ML-r2SCAN+U and HSE06 gives orthorhombic MoO(AsO₄) (P2₁2₁2₁) a band strength A of the most intense IR absorption of 1743 km/mol.

ML-r2SCAN+rVV10 predicts that monoclinic NaCaScTe₃ (C2/m) has a predicted smallest direct gap of 1.4 eV.

ML-r2SCAN predicts that cubic Mg₄Cu₆F₁₉ (I23) has a d ln M/d ln V of 0.0.

ML-r2SCAN predicts that orthorhombic Sr₂RuRhGe₂ (Cmcm) has a maximum Drude plasma frequency of 3.2 eV.

ML-r2SCAN gives hexagonal Ho₃Rh₂AgIn₃ (P-62m) a L* value of 77.

ML-r2SCAN gives triclinic Na₃AlTe₃ (P-1) a predicted smallest direct gap of 2.7 eV.

ML-r2SCAN gives tetragonal NbPt₃Si (P4/mbm) a mean atomic volume of 16 Å^3/atom.

ML-r2SCAN + spin-orbit coupling gives monoclinic Cs₂Al₂O₃F₂ (C2/m) a conduction-band spin splitting of 0 meV.

ML-r2SCAN gives orthorhombic CuCo₆Al₅ (Cmmm) a dielectric loss factor ε″ at 633 nm wavelength of 19.

ML-r2SCAN+rVV10 gives triclinic In₃Sn₂Ge₆Te₁₅Pb₄ (P1) an elastic tensor component C13 of 23 GPa.

ML-r2SCAN gives monoclinic Ca₃Al₂ (C2/c) an ε2^inter(1.25 eV) of 27.

ML-r2SCAN gives cubic ZrW₇ (Im-3m) a root-mean-square Fermi velocity of 8 ×10⁵ m/s.

ML-r2SCAN+rVV10 predicts that the I-43m Pd₁₆S₇(110)/R-3 ZnSnF₆(01-12) interface has an interfacial dipole energy of -1.3 eV.

ML-HSE06 predicts that an orthorhombic CaGe₂O₅(100) slab (Fmm2) (from the bulk band edges) has an electron affinity of 3.8 eV.

ML-r2SCAN+rVV10 with HSE06 band edges predicts that Cmcm Sr₃Sn₂O₇(100)/I4/mmm Ba₂PbO₄(001) has a conduction-band offset (film minus the substrate) of 1.3 eV.

ML-r2SCAN + spin-orbit coupling predicts that tetragonal Sr₂MgGe₂O₇ (P-42₁m) has a r2SCAN gap with SOC of 4.4 eV.

ML-r2SCAN gives tetragonal Sr₃Y₂O₅F₂ (I4/mmm) a predicted aV (lowest direct gap) of -3.8 eV.

ML-r2SCAN gives tetragonal RuCuSn₄ (I4/mcm) a Poisson coefficient of 0.30.

ML-r2SCAN+rVV10 gives rhombohedral Er₂S₃ (R-3m) a Young's modulus (Y) of 46 GPa.

ML-r2SCAN predicts that monoclinic Hf₂Ti₃Sn₉Bi₂ (C2/c) has a DOS at the Fermi level of 0.43 per eV per atom.

ML-r2SCAN+rVV10 predicts that rhombohedral BiCl₃ (R-3) (at 300 K) has a four-phonon percentage of the total scattering rate of heat-carrying phonons of 16.

ML-r2SCAN predicts that orthorhombic Lu₄PdGa₂ (Cmmm) has a lowest plasma frequency ωp of 2.2 eV.

ML-r2SCAN predicts that hexagonal La₃RhIrPtSn₃ (P-6) has a reflectivity for light of wavelength 650 nm of 51 %.

ML-r2SCAN gives an orthorhombic BaAgBr₃(101) slab (Pnma) (from the bulk band edges) an electron affinity of 3.4 eV.